Predictions of a model fitted to DFT

InGaAs (In content 12.5%)–AlGaAs (Al content 6.25%) heterointerface, pseudomorphic on InAs(001); ML-HSE06+SOC (remark: this method failed a lab check); electron barrier from the first layer into the second layer 0.1 eV
InAlP (In content 68.75%)–GaAsSb (Sb content 68.75%) heterointerface, pseudomorphic on GaSb(001); ML-HSE06+SOC (remark: this method failed a lab check); electron barrier from the first layer into the second layer -0.2 eV
InGaAs (In content 87.5%)–gallium arsenide heterointerface, pseudomorphic on InP(001); ML-HSE06+SOC (remark: this method failed a lab check); electron barrier from the first layer into the second layer 0.4 eV
GaN/In0.1875Al0.625Ga0.1875N on ZnO(0001); ML-HSE06+SOC (remark: this method failed a lab check); electron barrier from the first layer into the second layer 0.2 eV
GaP/GaAs on GaAs(001); ML-HSE06+SOC (remark: this method failed a lab check); electron barrier from the first layer into the second layer 0.0 eV
aluminum antimonide–InGaP (In content 62.5%) heterointerface, pseudomorphic on InP(001); ML-HSE06+SOC (remark: this method failed a lab check); electron barrier from the first layer into the second layer -0.5 eV
AlGaP (Al content 68.75%)–Zn0.125Cd0.875S0.625Se0.375 heterointerface, pseudomorphic on InP(001); ML-HSE06+SOC (remark: this method failed a lab check); electron barrier from the first layer into the second layer -0.4 eV
Al0.625Ga0.375As/Cd0.5Zn0.5S on AlAs(001); ML-HSE06+SOC (remark: this method failed a lab check); electron barrier from the first layer into the second layer -0.7 eV